Machine-learning estimates, not calculations

monoclinic HfO2, vacancy-K pair (V_Hf–K_i); ML-HSE06 (remark: shallow levels aren't counted); trap level Et − Ev (1-/3-) 1.91 eV